Q: What does ML-HSE06 give for VSiO3 [R-3, no. 148]?
A: The ion-clamped dielectric constant is 3.93.